ML-r²SCAN predicts that Ir3Te2Se4 in No. 12 has an estimated band gap E_g of 0.00 eV. ML-r²SCAN predicts that the Nb4FeNi4Pt(201) surface in No. 127 has a surface energy of 2.44 J/m². ML-r²SCAN gives AgZn14Ga in No. 38 a bulk modulus K of 85 GPa. ML-r²SCAN+rVV10 predicts that Sc2Te5O13 in P-1 has a heat of formation of -1.87 eV atom⁻¹. ML-r²SCAN+rVV10 gives melt-quenched amorphous SnO2-Li2O-Na2O (molar ratio 71.8:21.8:6.4) (remark: a learned potential made the glass) a ρ of 5.33 g/cm^3. an ML model of the study of a defect (r²SCAN, against HSE06's band edges, with one trapped carrier's self-interaction removed) gives a sodium atom occupying a selenium lattice site in ordered ZnSe0.25S0.75 in No. 25 (remark: further charges may be stable) a defect formation energy (DFE) with E_F at the center of the band gap, under defect-favoring growth conditions of 1.87 eV. ML-r²SCAN+rVV10 gives hexagonal Hf(0001)/β-ThCl4(001) (remark: this method failed a lab check) an interfacial work of separation of 1.05 J/m². ML-r²SCAN+rVV10 gives a V(110)/rock salt-structured NbN(001) stack (remark: this method failed a lab check) an interfacial work of separation of 3.70 J/m².